# Machine-learning estimates for materials that may not exist (not first-principles results)

Task: estimate the ML-HSE06 result for Ga2Se4Sn (Pmmn, no. 59).
Answer: estimated band gap 2.05 eV

Q: What does ML-r2SCAN+rVV10 give for the (201) face of C2H9GaN2 (Cc, no. 9)?
A: The ionization energy is 5.65 eV.

Task: estimate the ML-r2SCAN+rVV10 result for the (11-22) face of Ca3Se4Sn (P-3m1, no. 164).
Answer: ionization energy 4.33 eV

Q: What does ML-r2SCAN give for ordered Ga0.5Al0.5P (Pmc21, no. 26)?
A: The mean linear thermal expansion at 300 K is 4.5 ppm/K.

Task: estimate the ML-r2SCAN result for Ti4V2Si3Ge (P4/mbm).
Answer: shear modulus 106 GPa

Task: estimate the ML-r2SCAN result for the (103) face of AlIr2NdSi (P4/nmm, no. 129).
Answer: adsorption energy of OOH by r2SCAN 1.90 eV

Q: What does ML-r2SCAN give for BCeGa3Ir11Y12 (P4/mmm, no. 123)?
A: The shear modulus is 51 GPa.

Q: What does ML-r2SCAN+rVV10 give for Co3Se (R-3m, no. 166) (remark: without LO-TO splitting)?
A: The highest zone-center phonon is 290 cm⁻¹.